Estimates for ideal, clean interfaces

compound	functional	work of interfacial separation [J m⁻²]
P6/mmm LaGa2 (0001)/C2/m NbTe2 (20-1) interface	estimated r²SCAN+rVV10	1.9